# A fitted model's guesses for possibly hypothetical materials

Task: estimate the ML-DFT (r2SCAN) result for orthorhombic KY2CuO4 (potassium yttrium copper oxide) in Cmcm, orthorhombic (at T = 300 K).
Answer: lattice thermal conductivity of a polycrystal with 100 nm grains 4.11 W/m·K

Task: estimate the ML-r2SCAN+rVV10 result for monoclinic Ca6Be3Ge2As3P5 in C2/m, monoclinic (at T = 300 K).
Answer: lattice thermal conductivity of a polycrystal with 100 nm grains 3.35 W/m·K

Q: What does ML-r2SCAN+U give for rhombohedral Ni2MnSnO6 (nickel manganese tin oxide) in R3, rhombohedral (at T = 300 K)?
A: The lattice thermal conductivity of a polycrystal with 100 nm grains is 7.8 W/m·K.

Task: estimate the ML-r2SCAN+rVV10 result for tetragonal ordered Ge0.5Si0.5Se2 in I-4c2, tetragonal (at T = 300 K).
Answer: lattice thermal conductivity of a polycrystal with 100 nm grains 2.83 W/m·K

Task: estimate the ML-r2SCAN+rVV10 result for monoclinic Ba3B2S6 in C2/m, monoclinic (at T = 300 K).
Answer: lattice thermal conductivity of a polycrystal with 100 nm grains 0.96 W/m·K

Q: What does ML-DFT (r2SCAN) give for monoclinic Rb2Gd4Cu4S9 (rubidium gadolinium copper sulfide) in C2/m, monoclinic (at T = 300 K)?
A: The lattice thermal conductivity of a polycrystal with 100 nm grains is 0.90 W/m·K.

Q: What does ML-r2SCAN+U give for BaCoSbO5 in C2/c (at 300 K)?
A: The lattice thermal conductivity of a polycrystal with 100 nm grains is 3.57 W/m·K.

Q: What does ML-r2SCAN+rVV10 give for monoclinic RbNaLi2HfBr8 in C2/m, monoclinic (at T = 300 K)?
A: The lattice thermal conductivity of a polycrystal with 100 nm grains is 0.425 W/m·K.

Q: What does ML-r2SCAN+rVV10 give for triclinic MgIn2Te3S in P1, triclinic (at T = 300 K)?
A: The lattice thermal conductivity of a polycrystal with 100 nm grains is 2.00 W/m·K.

Q: What does ML-DFT (r2SCAN) give for NaTl3Cu6Sb4S14 in I-42m (at 300 K)?
A: The lattice thermal conductivity of a polycrystal with 100 nm grains is 0.368 W/m·K.

Q: What does ML-r2SCAN+rVV10 give for orthorhombic germanium diphosphide (GeP2) in Pbam, orthorhombic (at T = 300 K)?
A: The lattice thermal conductivity of a polycrystal with 100 nm grains is 11.5 W/m·K.

Task: estimate the ML-DFT (r2SCAN) result for orthorhombic ZnSn2O5 (zinc tin oxide) in Cmcm, orthorhombic (at T = 300 K).
Answer: lattice thermal conductivity of a polycrystal with 100 nm grains 3.29 W/m·K

Q: What does ML-DFT (r2SCAN) give for rhombohedral Ba3Sr3CaZnO8 in R-3c, rhombohedral (at T = 300 K)?
A: The lattice thermal conductivity of a polycrystal with 100 nm grains is 1.48 W/m·K.

Q: What does ML-r2SCAN+U give for trigonal NaMnCrF6 (sodium manganese chromium fluoride) in P321, trigonal (at T = 300 K)?
A: The lattice thermal conductivity of a polycrystal with 100 nm grains is 1.74 W/m·K.

Q: What does ML-DFT (r2SCAN) give for Mg3Si2Ru3N12O4 in P1 (at 300 K)?
A: The lattice thermal conductivity of a polycrystal with 100 nm grains is 6.7 W/m·K.

Task: estimate the ML-DFT (r2SCAN) result for monoclinic TlCu3S2 (thallium copper sulfide) in C2/m, monoclinic (at T = 300 K).
Answer: lattice thermal conductivity of a polycrystal with 100 nm grains 0.56 W/m·K

Task: estimate the ML-DFT (r2SCAN) result for monoclinic Sr3ScN3 (strontium scandium nitride) in Cc, monoclinic (at T = 300 K).
Answer: lattice thermal conductivity of a polycrystal with 100 nm grains 2.06 W/m·K

Task: estimate the ML-r2SCAN+rVV10 result for orthorhombic KLaCdTe3 (potassium lanthanum cadmium telluride) in Cmcm, orthorhombic (at T = 300 K).
Answer: lattice thermal conductivity of a polycrystal with 100 nm grains 0.71 W/m·K

Q: What does ML-r2SCAN+U give for CrMnO3 in P-1 (at 300 K)?
A: The lattice thermal conductivity of a polycrystal with 100 nm grains is 13.2 W/m·K.

Q: What does ML-DFT (r2SCAN) give for orthorhombic CuScS2 (copper scandium sulfide) in Pnma, orthorhombic (at T = 300 K)?
A: The lattice thermal conductivity of a polycrystal with 100 nm grains is 1.64 W/m·K.

Task: estimate the ML-r2SCAN+rVV10 result for monoclinic TaK2Te3 (tantalum potassium telluride) in C2/m, monoclinic (at T = 300 K).
Answer: lattice thermal conductivity of a polycrystal with 100 nm grains 0.65 W/m·K

Task: estimate the ML-DFT (r2SCAN) result for hexagonal Y3AuO6 (yttrium gold oxide) in P63/mmc, hexagonal (at T = 300 K).
Answer: lattice thermal conductivity of a polycrystal with 100 nm grains 5.6 W/m·K

Task: estimate the ML-DFT (r2SCAN) result for BaSi7P10 in P1 (at 300 K).
Answer: lattice thermal conductivity of a polycrystal with 100 nm grains 2.70 W/m·K

Q: What does ML-DFT (r2SCAN) give for triclinic CsPdAlF6 (cesium palladium aluminum fluoride) in P-1, triclinic (at T = 300 K)?
A: The lattice thermal conductivity of a polycrystal with 100 nm grains is 1.11 W/m·K.